Estimates for ideal, clean interfaces

cubic Pd(100) deposited on monoclinic ZnWO₄(110) / ML-r2SCAN+rVV10 (remark: this method failed a lab check: work of separation) / work of separation 1.39 J/m²
trigonal Ni₂In₃(101̄0) deposited on orthorhombic Al₄CO₄(110) / ML-r2SCAN+rVV10 (remark: this method failed a lab check: work of separation) / work of separation 0.7 J/m²